Estimates, from a fitted model

Columns: ML-estimated bandgap [eV]; ML-estimated θ_D [K]; ML-estimated melting temperature T_m [K]
Ag3 As3 Er2 P2 S14: 2.0 226 969
Li2Dy6Ga3Co5O22: 2.3 469 1831
Na$_{1.7}$Li$_{0.3}$CdGe$_2$Se$_6$: 2.3 177 816
EuAg2Se4Ge: 1.8 166 1098
Ba2CaV2O8 (space group P21/c): 3.6 364 1825
Mg$_{0.9}$Zn$_{0.1}$BaS$_3$: 2.8 281 1288
KLi2Gd4Sb0.15In4.85O15: 4.2 395 1841
Se5Cu7PI: 1.5 208 1103
Sr0.2Li2Ba0.8SnS4: 3.0 273 1313
As1 Se3 Zn3: 1.8 252 1301
Fe1 I4 Li1 O12: 2.5 276 762
Lu$_{1.88}$Nd$_{0.12}$CN$_2$O$_2$: 4.7 302 2062
Li1 Nd1 S4 Si1: 3.5 306 1333
Cl2 O8 Se2 Zn5: 4.4 297 1047
Ba$_{1.8}$Zn$_{0.2}$FeBiS$_5$: 1.0 226 1347
Ga3 Ge1 Li5 Na2 Se10: 2.5 231 976
Ni1 Pt1 S2: 0.53 269 1383
Rb9ZrTi2As7: 1.0 156 1073
S0.9Se0.1: 2.4 179 373
K0.01Rb1.99TiF6: 5.9 251 845
K7Na2NdGe6Se18: 2.3 172 922
Mg$_{0.2}$Ni$_{0.8}$O (space group Fm-3m, cubic): 3.9 640 2253
Ge5 Li1 O12 Y1: 5.2 462 1498
RbTbSe$_{1.02}$S$_{0.98}$: 3.3 241 1728